These calculated values have been blurred a little, so none is exact

Compound & Space group & System & Method & Result \\
\hline
3C-SiC & F$\bar{4}$3m, no. 216 & Si-vacancy-assisted migration of Si-site N, charge state -1, unpaired electrons: 2 & approximate hybrid DFT (HSE06) & migration barrier (in all three dimensions) 6.04 eV \\
theta-Al$_{2}$O$_{3}$ & - & Mg dopant on an Al site next to a Ga dopant on an Al site (MgAl–GaAl) & approximate hybrid DFT (HSE06) & binding energy (positive if they attract) (Fermi level at the valence band's top) -0.04 eV \\